monolayer MoSSe (S side down) contacted by ZrSiS by ML-r2SCAN+rVV10 → unrelaxed work of separation W<sub>sep</sub> 0.3 J m⁻²